1. La4In9Sn2Au6 intermetallic (space group #65): ML-r²SCAN solar absorptance of an opaque sample 36.3 %